Neural-network predictions for real and hypothetical materials.

| formula | theory | remark | electron Schottky barrier [eV] |
|---|---|---|---|
| AlGaAs2 (001)–NbB interface | ML-r2SCAN with HSE06 band edges | this method failed a lab check | 0.9 |
| AlGaN2 (0001)–Ti3Sb interface | ML-r2SCAN with HSE06 band edges | this method failed a lab check | 0.9 |
| H-terminated diamond (111)–YNi5 interface | ML-r2SCAN with HSE06 band edges | this method failed a lab check | 3.7 |
| AlGaN2 (0001)–Gd3Si5 interface | ML-r2SCAN with HSE06 band edges | this method failed a lab check; 4f levels left out | 1.2 |
| N-terminated diamond (110)–Mo3S4 interface | ML-r2SCAN with HSE06 band edges | this method failed a lab check | 2.5 |
| β-Ga2O3 (100)–RhSi interface | ML-r2SCAN with HSE06 band edges | this method failed a lab check | 0.4 |
| Ge (001)–YAu interface | ML-r2SCAN with HSE06 band edges | this method failed a lab check | 0.2 |
| ZnO (10-10)–Er2Pt interface | ML-r2SCAN with HSE06 band edges | this method failed a lab check; 4f levels left out | -0.3 |
| SiGe (001)–V2H interface | ML-r2SCAN with HSE06 band edges | this method failed a lab check | 0.6 |
| Si (110)–ZrCr2 interface | ML-r2SCAN with HSE06 band edges | this method failed a lab check | 0.4 |
| Hf5Si3 on O-terminated diamond(111) | ML-r2SCAN with HSE06 band edges | this method failed a lab check | 3.1 |
| HfIr3 on Ge(111) | ML-r2SCAN with HSE06 band edges | this method failed a lab check | 0.6 |
| AlGaN2 (10-10)–Ta2B interface | ML-r2SCAN with HSE06 band edges | this method failed a lab check | 1.5 |
| SiGe (110)–Ti5Sn3 interface | ML-r2SCAN with HSE06 band edges | this method failed a lab check | 0.6 |
| Si (110)–Y2C interface | ML-r2SCAN with HSE06 band edges | this method failed a lab check | 0.4 |
| α-Ga2O3 (0001)–TaB2 interface | ML-r2SCAN with HSE06 band edges | this method failed a lab check | 0.5 |